Surrogate-model predictions for possibly hypothetical materials (not simulated directly)

c-BN(001)–Ti2In5 interface by ML-r2SCAN with HSE06 band edges (remark: this method failed a lab check) -> electron barrier 2.92 eV